Approximate values from a learned model for known or invented materials:

CaY2Au4In (R-3m); ML-r²SCAN; estimated VBM–CBM gap 0.00 eV
ZnGe2PbI8 (P3m1, trigonal); ML-r2SCAN+rVV10; estimated VBM–CBM gap 2.29 eV